Neither calculated nor measured, every value below is a machine-learned model's estimate of what the named method would find. Some random noise has been added.

Question: For the Ga monovacancy in the first coordination shell of N at a site normally held by As in InGaAs2, what is the binding energy (energy released when two neutral defects form a neutral pair) in estimated HSE06? Answer: about 0.4 eV.
This section concerns an extra Fe atom between lattice sites at the interface of TaSn2 (relaxed from COD 1527604) on Si(001) (remark: an idealized interface), whose segregation energy (minimum dopant energy over interface sites minus its energy within the semiconductor) in estimated r2SCAN is -2.1 eV.
According to estimated HSE06, the binding energy for a complex of a single vanadium interstitial and interstitial Al at nearest-neighbour separation in Ge (remark: all defects neutral) equals about 1.1 eV.
Density functional theory with estimated r2SCAN puts the relaxed adhesion energy (work per area to split the interface, minimized over which surface keeps the impurity) for Ni(111) deposited over 7.2 atoms/nm² of O on RuO2(100) (rutile structure) (remark: not checked against measurements) at 1.6 J/m2.
For the N_Ge substitutional defect at the V3Ge/Ge(110) interface (remark: an idealized interface), we find the estimated r2SCAN solute segregation energy (energy with the dopant at its preferred interface site less that with it in the semiconductor) to be -3.08 eV.
If estimated HSE06 is used for Ru occupying one Ga site directly beside a single Se atom replacing Sb in GaSb (F-43m) (remark: all defects neutral), the resulting defect-defect binding energy is 0.87 eV.
The estimated r2SCAN value of the solute segregation energy (energy with the dopant at its preferred interface site less that with it in the semiconductor) for an extra Zr atom between lattice sites located at the Si(001)/Cr3Ga boundary (remark: an idealized interface) is -2.1 eV.
Estimated HSE06 puts the binding energy for an interstitial Ru atom directly beside substitutional In on the Si site in SiGe (F-43m) (remark: all defects neutral) at 1.27 eV.
As for Ru(0001) deposited over B at an areal density of 4.2 nm^-2 on O-ended delafossite-type PdCoO2(0001) (remark: not checked against measurements), the relaxed work of separation (cost per unit area of detaching the film, with the impurity on the more favourable face) with estimated r2SCAN comes out at about 2.6 J/m2.
The predicted defect-pair binding energy (all species neutral, positive for attraction) for the nearest-neighbour pair of the Ni_Zn substitutional defect and the Mo interstitial in ZnSe, using estimated HSE06, is 2.06 eV.
Here the film-substrate work of separation (including relaxation, with the impurity remaining on the surface where it is more stable) for a layer of Ga(010) on a substrate of ThO2(110) (fluorite structure) with Mg at 0.58 monolayer coverage sandwiched between them (remark: this method failed a lab check: a work of adhesion's change between two substrates) is given by estimated r2SCAN+rVV10 as 1.38 J/m2.
Method: estimated HSE06; property: pair stabilization energy (energy saved by combining two neutral defects into a neutral complex); structure: SiGe containing an interstitial Cu atom and the Pt_Ge substitutional defect as nearest neighbours; value: 1.24 eV.
Estimated r2SCAN puts the minimum segregation energy (interface minus semiconductor interior, at the most favourable site) for a single Ta interstitial at the interface of Si(001) with an overlayer of TaGe2 (remark: an idealized interface) at about -2.03 eV.
In this work, the film-substrate work of separation (including relaxation, with the impurity remaining on the surface where it is more stable) for ThO2(111) (fluorite structure) coated with W(110), with H at 2.8 atoms per nm² at the boundary (remark: this method failed a lab check: a work of adhesion's change between two substrates) at the estimated r2SCAN+rVV10 level is about 1.4 J/m².
For a system consisting of the La_Ge substitutional defect adjacent to substitutional Ca on the Si site in SiGe, ordered as zinc blende (the real alloy is random), the estimated HSE06 binding energy (cost of moving the two defects far apart, all species neutral) is 2.5 eV.
Estimated HSE06 puts the neutral-state binding energy for an extra Li atom between lattice sites directly beside substitutional Sn on the Al site in zinc-blende AlAs at 0.2 eV.
The short answer is that the estimated HSE06 trapping energy (energy released when the neutral cluster binds one more neutral interstitial) for the complex formed when a single Hf interstitial joins a vacancy whose nearest neighbours include one N in germanium is 5.54 eV.
[estimated HSE06] The neutral binding energy (referenced to the two isolated neutral defects, positive if pairing is favoured) for the nearest-neighbour pair of a substitutional Ti atom and one Ni atom in place of a host Si atom in Si (Fd-3m) is about 1.5 eV.
